Estimates, from a fitted model

For each compound: ML-estimated band gap [electron-volts]; ML-estimated formation enthalpy [eV/atom]
CsBaPS4 | 3.96, -1.5
CsPrZnS3 | 3.20, -1.8
GdCd4Pr3O10 | 3.33, -2.6
BaLiDyTe3 (Cmcm) | 1.88, -1.7
GaN0.96As0.04 | 2.85, -0.69
Te0.8W0.2O2 | 3.37, -1.4
KAgZrS3 | 1.88, -1.4
Ca3FeTa2O9 | 2.20, -3.1
K3Ba3InP4 | 1.36, -0.9
Li2Mo2S2O5 | 2.47, -1.8
CaSnH5Br3N2 | 3.15, -0.8
La4BiGaS9 | 2.04, -1.8
K0.25Cs0.75O1.87 | 1.95, -1.0
Pb0.98Sr0.02ZrO3 | 3.58, -2.7
Zr3Ge3N8 | 2.84, -0.9
CsLaI4 | 3.89, -1.7